All values below are estimates from a machine-learned model of what the named method would give, not calculations or measurements. Some random noise has been added.

In this work, the binding energy (neutral pair relative to its separate neutral parts, positive if bound) for S on the Se sublattice and As at a site normally held by Se on neighbouring sites in monolayer MoSe2 at the surrogate HSE06 level is 0.70 eV.
The association energy (energy released on pairing, with all species neutral) for a pair of adjacent defects in rutile GeO2 comprising an extra Au atom between lattice sites and a single B interstitial, according to surrogate HSE06, is 1.5 eV.
Note on an empty O lattice site adjacent to the Ru-on-La substitution in La2O3 (P-3m1): pair binding energy (neutral charge states, negative if unbound) with surrogate HSE06 is 1.47 eV.
Note on a pair of adjacent defects in Sc2O3 comprising Te substituting for O and the Au interstitial: association energy (energy released on pairing, with all species neutral) with surrogate HSE06 is about 1.3 eV.
In surrogate HSE06, the pair binding energy (neutral charge states, negative if unbound) associated with S on the O sublattice adjacent to substitutional Zn on the Sc site in bixbyite Sc2O3 is 0.86 eV.
Method: surrogate HSE06; property: pair binding energy (neutral charge states, negative if unbound); structure: fluorite CaF2 containing Sb substituting for F and Ag at an interstitial site as nearest neighbours; value: about 4.49 eV.
In the case of Ru at an interstitial site as a nearest neighbour of the Ti interstitial in CaF2, the neutral-pair binding energy from surrogate HSE06 is about 1.49 eV.
For a vacancy on the O sublattice and the Zn_Si substitutional defect on neighbouring sites in HfSiO4 (I41/amd), the binding energy (neutral pair relative to its separate neutral parts, positive if bound) expected from surrogate HSE06 is 6.45 eV.
If surrogate HSE06 is used for a pair of adjacent defects in zinc-blende ZnS comprising the W interstitial and the Ag_Zn substitutional defect, the resulting pair binding energy (energy of the isolated neutral defects minus that of the neutral pair) is about 4.0 eV.
Our surrogate HSE06 estimate of the binding energy (drop in energy from two distant neutral defects to one neutral pair) for a single Ni atom replacing Al immediately neighbouring the Zr_i defect in LaAlO3 (R-3c) is about 7.5 eV.
The short answer is that the surrogate HSE06 binding energy (drop in energy from two distant neutral defects to one neutral pair) for O substituting for Sb and Pt at a site normally held by Ga in adjacent positions in the zinc-blende GaSb lattice is about 0.6 eV.
This section concerns the first-neighbour pair formed by Fe substituting for W and C on the S sublattice in WS2 (P63/mmc), whose neutral-pair binding energy in surrogate HSE06 is 1.34 eV.
With exchange and correlation described by surrogate HSE06, the pair binding energy (neutral charge states, negative if unbound) for the Sc-on-In substitution adjacent to an empty In lattice site in In2O3 (Ia-3) is about 0.1 eV.
For a system consisting of a complex of Te occupying one O site and the Mg_Cu substitutional defect at nearest-neighbour separation in cuprite Cu2O, the surrogate HSE06 binding energy (neutral pair relative to its separate neutral parts, positive if bound) is 0.0 eV.
Turning to the product of interstitial W falling into a vacancy left by a missing O atom in La2O3, the surrogate HSE06 binding energy (energy released when two neutral defects form a neutral pair) amounts to 1.04 eV.
The predicted defect-pair binding energy (all species neutral, positive for attraction) for the nearest-neighbour configuration of the O-on-As substitution and H substituting for As in zinc-blende AlAs, using surrogate HSE06, is 1.45 eV.
Surrogate HSE06 predicts the defect-pair binding energy (all species neutral, positive for attraction) for H on the S sublattice adjacent to the Al_Zn substitutional defect in ZnS to be about 1.5 eV.
Going by surrogate HSE06, the defect-pair binding energy (all species neutral, positive for attraction) for the 1NN complex of Li on the Al sublattice with Pt on the La sublattice in rhombohedral LaAlO3 should be about 0.59 eV.
